{"compound": "amorphous Si73Sr19Y8 oxynitride with 5% N", "method": "an ML model of a learned potential", "mass density [g cm⁻³]": 2.98}
{"compound": "hexagonal AlB2(10-11)/rhombohedral GaF3(0001) interface, lattice match 2", "method": "ML-r2SCAN+rVV10 with HSE06 band edges", "remark": "this method failed a lab check", "n-type Schottky barrier [eV]": 1.39}
{"compound": "orthorhombic Pd3CrO6", "space_group": "Cmmm, #65", "system": "(130) surface plane", "method": "an ML model of the study of adsorption in HSE06+D4 (starting from r2SCAN's structures)", "F adsorption energy (HSE06+D4) [eV]": 0.07}
{"compound": "tetragonal Ag2CdSiS4", "space_group": "I-42m, #121", "system": "interchange of one Ag atom and one Cd atom, charge: 0", "method": "ML-DFT (r2SCAN)", "formation energy of a close antisite pair [eV]": 0.23}